{"compound": "Mg₂Ag₃Au₄", "space_group": "C2/m, #12", "method": "ML-DFT (r2SCAN)", "Debye temperature of the mean phonon frequency [K]": 226}
{"compound": "Pd₄MgSn₄", "space_group": "I4/mmm, #139", "method": "ML-DFT (r2SCAN)", "lowest plasmon [eV]": 14}
{"compound": "Sr₂CuAg", "space_group": "P2₁/m, #11", "method": "ML-DFT (r2SCAN)", "states at the Fermi level [per eV per atom]": 0.57}
{"compound": "NdZr₃F₁₅", "space_group": "R3m, #160", "method": "ML-DFT (r2SCAN)", "electron mass (in the ab plane) [m_e]": 19}
{"compound": "TaSe(PSe₄)", "space_group": "Pnma, #62", "method": "ML-DFT (r2SCAN)", "electron Frohlich coupling": 0.7}
{"compound": "MgZn₂CaTe₄", "space_group": "I4̄2m, #121", "system": "Cr_Zn, growth conditions giving the lowest defect formation energy", "method": "ML-r²SCAN+rVV10 with HSE06 band edges", "remark": "further charges may be stable", "formation energy with Fermi level at valence band top (charge 0) [eV]": 0.8}
{"compound": "CrNi2Te6", "space_group": "P-1", "method": "ML-r²SCAN+rVV10", "estimated band gap with spin-orbit coupling [eV]": 0.0}
{"compound": "ScIr₃Zn₉", "space_group": "C2/m, #12", "method": "ML-DFT (r2SCAN)", "lead of parallel spins over the best other order [meV per magnetic atom]": 1}
{"compound": "LaCuZnIn", "space_group": "F-43m", "method": "ML-DFT (r2SCAN)", "states at Fermi level [per eV per atom]": 0.37}
{"compound": "C₁₅H₁₂F₃N₃", "space_group": "R32, #155", "method": "ML-r²SCAN+rVV10 shifted to the HSE06 gap", "birefringence at 589 nm": 0.3}
{"compound": "Ba₂Zn₂Sb₂O", "space_group": "P6₃/mmc, #194", "method": "ML-DFT (r2SCAN)", "ionic permittivity": 8}
{"compound": "NiPt₃", "space_group": "I4/mmm, #139", "method": "ML-DFT (r2SCAN)", "reflectance (550 nm) [%]": 72}